## Hf(CN2)2 (space group Pbcn)
ML-r2SCAN results
shear modulus: 20 GPa

## Ba3CoGe2 (space group Pnma)
ML-r2SCAN results
predicted band gap: 0.0 eV

## AuCu/β-Ga2O3 (-201) interface
ML-r2SCAN with HSE06 band edges results
remark: this method failed a lab check
electron barrier: 1.1 eV

## VCu4SbPtSe6S6 (space group P21/m)
ML-r2SCAN+rVV10 results
shear modulus: 20 GPa

## Mg2Si5W2O18 (space group R32), (10-14) surface, from the bulk band edges
ML-HSE06 results
ionization energy: 9.1 eV

## Zn2P2O7 (111) surface (space group C2/c), from the bulk band edges
ML-HSE06 results
ionization energy: 9.0 eV

## Cu2Hg3ZnAl2S8 (space group P-4), H_{i}
an ML model of the study of a defect (r2SCAN+rVV10, against HSE06's band edges) results
remark: further charges may be stable
defect's formation energy in mid-gap, under the growth that favours it: 1.2 eV

## melt-quenched amorphous Ni0.53Fe0.25B0.15Ga0.07
ML-r2SCAN results
remark: a learned potential made the glass
formation energy: -0.1 eV/atom

## LaBWS (space group R-3m)
ML-r2SCAN+rVV10 results
energy of formation: -1.0 eV/atom

## Y4AuCu (space group I422), (100) surface
ML-r2SCAN results
work function: 3.1 eV

## SrCu2Al9 (space group I41/amd)
ML-PBEsol results
energy of formation: -0.2 eV/atom

## glassy silicon boron aluminum oxynitride (B/(Si+B+Al) = 0.27, Al/(Si+B+Al) = 0.13, N/(N+O) = 0.25)
ML-r2SCAN results
remark: a learned potential made the glass
static dielectric constant: 4.9

## Zr (space group P63/mmc), Ru at infinite dilution
ML-r2SCAN results
heat of solution from its element: 0.4 eV

## PtGeSe (010) on cubic ZrO2 (110), coincidence cell 2
ML-r2SCAN+rVV10 results
remark: this method failed a lab check
work of separation: 0.6 J/m²

## YPt3 (110) on MgH2 (110)
ML-r2SCAN+rVV10 results
remark: this method failed a lab check
work of separation: 2.2 J/m²

## glassy Sn0.45Ga0.33Hf0.17Ge0.05O1.83
ML-r2SCAN+rVV10 results
remark: a learned potential made the glass
density: 6.6 g/cm³

## glassy P0.86Ti0.14O2.43
ML-r2SCAN with HSE06's shift results
remark: a learned potential made the glass; this method failed a lab check
predicted Tauc gap: 4.3 eV

## melt-quenched amorphous Ca0.62La0.2Ti0.18
ML-r2SCAN results
remark: a learned potential made the glass
density: 2.7 g/cm³

## glassy La0.71Zr0.18Lu0.11O1.59
ML-r2SCAN results
remark: a learned potential made the glass
static dielectric constant: 25

## Rb2Se2O7 (space group Imma)
ML-HSE06, on the structure from r2SCANh results
electronic permittivity in HSE06: 2.4

## glassy Ga0.75Ti0.25O1.63
ML-r2SCAN results
remark: a learned potential made the glass
static dielectric constant: 14

## platinum in hexagonal close-packed cobalt at 650 K
ML-r2SCAN results
free energy of segregation to grain boundaries: -0.2 eV

## NaRbAgSb (space group Imm2)
ML-r2SCAN+rVV10 results
mean electron mass: 0.3 m_e

## C6H11Cl5OZr (space group P-1)
ML-r2SCAN+rVV10 results
energy of formation: -0.7 eV/atom

## Au8Ga (301) surface (space group I4/mmm)
ML-r2SCAN results
adsorption energy of COOH by r2SCAN: -0.4 eV

## Pd3Te2 (space group R32)
ML-PBEsol + spin-orbit coupling results
phonon-limited resistivity at 300 K: 16 μΩ cm

## Ba5MgGa2 (space group I4/mcm)
ML-r2SCAN results
shear modulus: 8 GPa

## Fr2CeLiBr6 (space group Fm-3m)
ML-r2SCAN+U results
predicted band gap: 2.2 eV

## TiGe (space group P213)
ML-r2SCAN results
shear modulus: 57 GPa

## Ba2SnP2 (space group P21/c)
ML-r2SCAN results
mean linear thermal expansion at 300 K: 13 ppm/K

## LaScO3 (space group Pnma), O migration by the vacancy mechanism, charge: -2, path: the easiest
ML-r2SCAN on a learned potential's paths results
migration barrier: 0.5 eV

## glassy As0.48S0.33Sb0.1Se0.09
an ML model of a learned potential results
density: 3.9 g/cm³